Calculated results with some random noise added

- monoclinic HfO2, C on the O sublattice and C substituting for O on neighbouring sites: approximate HSE06 (remark: a level of C_O–C_O may be missing) binding energy of the +1 complex 5.99 eV
- baddeleyite (ZrO2), Sc on Zr's site next to Ti on Zr's site: approximate HSE06 charge-conserving binding energy for Sc_Zr(-1) + Ti_Zr(0) → Sc_Zr–Ti_Zr(-1) -0.3 eV
- sapphire (Al2O3), F on O's site next to a vacancy of Al: approximate HSE06 (remark: v_Al can rearrange into a lower defect) charge-conserving binding energy for F_O(+1) + v_Al(-3) → F_O–v_Al(-2) 1.02 eV
- rutile GeO2 (P42/mnm), first-neighbour pair formed by interstitial H and As substituting for Ge: approximate HSE06 binding energy associated with As_Ge(-1) + H_i(+1) → As_Ge–H_i(0) 0.63 eV
- hafnon (HfSiO4), substitutional P on the Si sublattice paired with a H atom at an interstitial site: approximate HSE06 (remark: the host may rearrange around P_Si–H_i(-6); some electrons of P_Si–H_i(-6) may be the host's own; P_Si–H_i(-6) may not be converged; some electrons of P_Si(-5) may be the host's own; P_Si(-5) may not be converged) pair binding energy at total charge -6 -0.44 eV
- c-Si, 1NN complex of the V_Si defect with Ga at a site normally held by Si: approximate HSE06 fixed-charge binding energy for Ga_Si(-1) + v_Si(+1) → Ga_Si–v_Si(0) 1.09 eV
- bulk 2H-MoS2, one F atom in place of a host S atom in the first coordination shell of one H atom in an interstitial position: approximate HSE06 neutral complex dissociation energy 1.57 eV
- diamond-cubic Ge, nearest-neighbour pair of a single Ge vacancy and an interstitial Li atom: approximate HSE06 (remark: the atom fills the vacancy) complex binding energy, v_Ge(-4) + Li_i(+1) → v_Ge–Li_i(-3) 0.79 eV
- wurtzite GaN, Sn-on-Ga substitution immediately neighbouring substitutional F on the N site: approximate HSE06 energy released by the reaction F_N(+2) + Sn_Ga(+1) → F_N–Sn_Ga(+3) -1.42 eV
- low quartz (SiO2), nearest-neighbour configuration of substitutional S on the O site and a single C atom replacing O: approximate HSE06 (remark: C_O–S_O(-2) has rearranged away from the named sites) binding energy associated with C_O(-2) + S_O(0) → C_O–S_O(-2) 1.23 eV
- bixbyite In2O3, N replacing an O atom paired with a Zn_In substitution: approximate HSE06 binding energy (positive if they attract) (between neutral defects) 1.26 eV
- β-Ga2O3 (C2/m), first-neighbour pair formed by an extra O atom between lattice sites and a single S atom replacing O: approximate HSE06 binding energy (positive if they attract) (S_O(0) + O_i(0) → S_O–O_i(0)) 1.69 eV
- HfZrO4 (Pc), Mg replacing a Hf atom next to Ta at a Hf site, an ordered alloy: approximate HSE06 (remark: some electrons of Mg_Hf–Ta_Hf(-5) may be the host's own; Mg_Hf–Ta_Hf(-5) may not be converged; some electrons of Ta_Hf(-3) may be the host's own) complex binding energy for total charge -5 -0.66 eV
- bixbyite Y2O3, nitrogen replacing an oxygen atom paired with silicon at an yttrium site: approximate HSE06 fixed-charge binding energy (q = +4) 1.44 eV
- fluorite CaF2, one O atom in place of a host F atom as a nearest neighbour of an empty Ca lattice site: approximate HSE06 (remark: O_F–v_Ca(-3) may not be converged; O_F–v_Ca can rearrange into a lower defect) fixed-charge binding energy (q = -3) -1.35 eV
- zinc-blende CdTe (F-43m), vacant cadmium site beside silver on the cadmium site: approximate HSE06 (remark: Ag_Cd–v_Cd can rearrange into a lower defect) pair binding energy at total charge -2 0.13 eV